Estimates from a network trained on simulations (not calculations):

We ran ML-r²SCAN with HSE06 band edges on Ge(110) contacted by Cr3Ga (remark: this method failed a lab check) and found that its ΦBn is 0.50 eV. When InAlP2(110) contacted by Nb5Si3 is calculated with ML-r²SCAN with HSE06 band edges (remark: this method failed a lab check), the ΦBn is 0.95 eV.